Rough figures, taken from calculations and perturbed at random.

Using approximate HSE06 with spin–orbit coupling, we find that the hole barrier from the first layer into the second for Si0.75Ge0.25/Si0.28125Ge0.71875 on Si0.75Ge0.25(001) is -0.55 eV.
In the case of the interface of MgS₁₋ₓSeₓ (x = 0.125) with HgₓZn₁₋ₓSe (x = 0.375) grown on ZnSe(001), the hole barrier from the first layer into the second from approximate HSE06 with spin–orbit coupling is -1.51 eV.
Applied to the interface of AlₓGa₁₋ₓAs (x = 0.4375) with In₀.₂₅Ga₀.₇₅As₀.₃₁₂₅P₀.₆₈₇₅ grown on GaAs(001), approximate HSE06 with spin–orbit coupling gives the hole barrier from the first layer into the second as 0.10 eV.
We consider the interface of AlₓGa₁₋ₓSb (x = 0.5625) with In₀.₄₃₇₅Al₀.₅₆₂₅P₀.₄₃₇₅Sb₀.₅₆₂₅ grown on GaSb(001), for which the approximate HSE06 with spin–orbit coupling hole barrier from the first layer into the second is about 0.48 eV.
Turning to Al0.875Ga0.125As/In0.5Ga0.5P on AlAs(001), the approximate HSE06 with spin–orbit coupling hole barrier from the first layer into the second amounts to -0.07 eV.
For the interface of Si₁₋ₓGeₓ (x = 0.5) with Si₁₋ₓGeₓ (x = 0.375) grown on Si(001), the hole barrier from the first layer into the second expected from approximate HSE06 with spin–orbit coupling is 0.0 eV.
Our approximate HSE06 with spin–orbit coupling estimate of the hole barrier from the first layer into the second for the interface of In₀.₃₁₂₅Al₀.₆₈₇₅As₀.₃₁₂₅Sb₀.₆₈₇₅ with InₓGa₁₋ₓAs (x = 0.6875) grown on Al₀.₈₇₅Ga₀.₁₂₅Sb(001) is 0.05 eV.
